OK so Mg0.95Ca0.05O has an ML-estimated C33 of 280 GPa.